Rough figures, taken from calculations and perturbed at random

[approximate DFT-HSE06] monoclinic gallium(III) oxide, O self-interstitial neighboring an Al-on-Ga substitution: binding energy (positive if they attract) (Al_Ga(0) + O_i(-2) → Al_Ga–O_i(-2)) = 0.11 eV
[approximate DFT-HSE06] GaN (gallium(III) nitride), P-on-N substitution neighboring a Ge-on-Ga substitution: binding energy (positive if they attract) (Fermi level at the valence band's top) = 0.15 eV
[approximate DFT-HSE06] AlN (aluminum nitride), Zn-on-Al substitution neighboring a Mg-on-Al substitution: binding energy (positive if they attract) (Mg_Al(0) + Zn_Al(+1) → Mg_Al–Zn_Al(+1)) = 0.21 eV
[approximate DFT-HSE06] ordered Hf0.5Zr0.5O2 (#7), Sc-on-Hf substitution neighboring a C-on-O substitution, ordered alloy: binding energy (positive if they attract) (C_O(0) + Sc_Hf(-1) → C_O–Sc_Hf(-1)) = 0.36 eV
[approximate DFT-HSE06] α-aluminum oxide (#167), interstitial H neighboring a Si-on-Al substitution: binding energy (positive if they attract) (Si_Al(0) + H_i(-1) → Si_Al–H_i(-1)) = 1.48 eV
[approximate DFT-HSE06] monoclinic ZrO2 (P21/c), Ta on Zr's site next to interstitial H: binding energy (positive if they attract) (Ta_Zr(+1) + H_i(-1) → Ta_Zr–H_i(0)) = 0.26 eV
[approximate DFT-HSE06] zinc blende Si0.5Ge0.5, vacant Ge site neighboring a B-on-Ge substitution, ordered alloy (remark: B_Ge–v_Ge(0) can rearrange into a lower defect; v_Ge(0) can rearrange into a lower defect): binding energy (positive if they attract) (Fermi level at the valence band's top) = 0.68 eV
[approximate DFT-HSE06] 4H-silicon carbide, Ga-on-Si substitution neighboring a B-on-Si substitution: binding energy (positive if they attract) (B_Si(0) + Ga_Si(-1) → B_Si–Ga_Si(-1)) = 0.37 eV
[approximate DFT-HSE06] HfO2 (Pca21), F on O's site next to Zr on Hf's site (remark: some electrons of F_O–Zr_Hf(-3) may be the host's own): binding energy (positive if they attract) (F_O(-1) + Zr_Hf(-1) + e⁻ → F_O–Zr_Hf(-3)) = 1.05 eV
[approximate DFT-HSE06] Ge (germanium), substitutional In impurity neighboring a substitutional Al impurity: binding energy (positive if they attract) (Al_Ge(-1) + In_Ge(-1) → Al_Ge–In_Ge(-2)) = -0.54 eV
[approximate DFT-HSE06] cubic Y2O3 (Ia-3), Hf on Y's site next to Si on Y's site: binding energy (positive if they attract) (Hf_Y(+1) + Si_Y(+1) → Hf_Y–Si_Y(+2)) = -0.26 eV
[approximate DFT-HSE06] GaAs (gallium(III) arsenide), interstitial Li neighboring an In-on-Ga substitution: binding energy (positive if they attract) (between neutral defects) = 0.15 eV
[approximate DFT-HSE06] HfSiO4 (hafnium orthosilicate) (#141), vacant Si site neighboring a Ti-on-Hf substitution (remark: the host may rearrange around Ti_Hf–v_Si(+1); a lower state of Ti_Hf–v_Si(+1) may be missing; Ti_Hf–v_Si can rearrange into a lower defect; v_Si(0) can rearrange into a lower defect; v_Si can rearrange into a lower defect): binding energy (positive if they attract) (Ti_Hf(+1) + v_Si(0) → Ti_Hf–v_Si(+1)) = 3.16 eV
[approximate DFT-HSE06] InGaZnO4 (IGZO) (#10), interstitial H neighboring antisite Zn on the Ga sublattice, ordered alloy: binding energy (positive if they attract) (Fermi level at mid-gap) = 0.66 eV
[approximate DFT-HSE06] GaP (gallium(III) phosphide), vacant Ga site neighboring a Si-on-Ga substitution (remark: Si_Ga–v_Ga can rearrange into a lower defect; v_Ga can rearrange into a lower defect): binding energy (positive if they attract) (Si_Ga(+1) + v_Ga(-3) → Si_Ga–v_Ga(-2)) = 0.96 eV
[approximate DFT-HSE06] rutile (titania), interstitial H neighboring a Mg-on-Ti substitution (remark: sensitive to the host's soft mode; the host may rearrange around Mg_Ti–H_i(+2)): binding energy (positive if they attract) (Fermi level at the host's own trapped hole's level) = 0.91 eV
[approximate DFT-HSE06] cubic scandia (#206), Mg-on-Sc substitution neighboring an Al-on-Sc substitution (remark: the host may rearrange around Al_Sc–Mg_Sc(+1); the host may rearrange around Mg_Sc(+1)): binding energy (positive if they attract) (Al_Sc(0) + Mg_Sc(+1) → Al_Sc–Mg_Sc(+1)) = 0.39 eV
[approximate DFT-HSE06] rutile stannic oxide, Zn-on-Sn substitution neighboring an In-on-Sn substitution (remark: the host may rearrange around In_Sn–Zn_Sn(-1)): binding energy (positive if they attract) (In_Sn(-1) + Zn_Sn(0) → In_Sn–Zn_Sn(-1)) = 0.96 eV
[approximate DFT-HSE06] InP (indium(III) phosphide), vacant P site neighboring a Zn-on-In substitution: binding energy (positive if they attract) (Fermi level at the conduction band's bottom) = 0.47 eV
[approximate DFT-HSE06] alpha-quartz germania (#152), vacant O site neighboring a vacant Ge site (remark: v_Ge–v_O can rearrange into a lower defect; v_Ge can rearrange into a lower defect): binding energy (positive if they attract) (Fermi level at the host's own trapped hole's level) = 0.73 eV
[approximate DFT-HSE06] tetragonal STO (#140), vacant Ti site neighboring a La-on-Sr substitution (remark: sensitive to the host's soft mode; the perfect host can distort, which the reference lacks; the host may rearrange around La_Sr–v_Ti(0); La_Sr–v_Ti can rearrange into a lower defect; the host may rearrange around v_Ti(0); v_Ti can rearrange into a lower defect): binding energy (positive if they attract) (between neutral defects) = 1.24 eV
[approximate DFT-HSE06] diamond cubic Si (Fd-3m), Bi on Si's site next to S on Si's site: binding energy (positive if they attract) (Bi_Si(+1) + S_Si(0) → Bi_Si–S_Si(+1)) = 1.33 eV
[approximate DFT-HSE06] ZnSe (zinc(II) selenide), interstitial H neighboring a vacant Se site: binding energy (positive if they attract) (Fermi level at the valence band's top) = -0.71 eV
[approximate DFT-HSE06] cuprite (copper(I) oxide), N-on-O substitution neighboring a Cl-on-O substitution (remark: Cl_O–N_O can rearrange into a lower defect): binding energy (positive if they attract) (between neutral defects) = 1.51 eV